Estimates for ideal, clean interfaces

compound & method & remark & work of separation [J/m²] \\
\hline
P6/mmm LaGa2(0001) on I4/m Ti5Te4(110) & ML-estimated r2SCAN+rVV10 & - & 1.5 \\
trigonal Ac$_{2}$O$_{3}$ (0001)/tetragonal BaTiO$_{3}$ (100) & ML-estimated r2SCAN+rVV10 & - & 1.7 \\
hexagonal Ti (0001)/hexagonal CaIn$_{2}$P$_{2}$ (10$\bar{1}$0) & ML-estimated r2SCAN+rVV10 & this method failed a lab check: work of separation & 2.2 \\
cubic Cs$_{2}$TeCl$_{6}$ (100)/cubic BN (100) & ML-estimated r2SCAN+rVV10 & - & 0.3 \\
cubic MgCu$_{2}$ (100)/monoclinic Pd$_{7}$Se$_{2}$ (10$\bar{1}$) & ML-estimated r2SCAN+rVV10 & - & 3.1 \\
hexagonal NbSe$_{2}$ (0001)/tetragonal MnAl (001) & ML-estimated r2SCAN+rVV10 & - & 1.8 \\
hexagonal TiB$_{2}$ (10$\bar{1}$2)/cubic CuI (110) & ML-estimated r2SCAN+rVV10 & this method failed a lab check: work of separation & 1.7 \\
monoclinic As$_{2}$Te$_{3}$ (001)/rhombohedral RbHoSe$_{2}$ (0001) & ML-estimated r2SCAN+rVV10 & - & 0.3 \\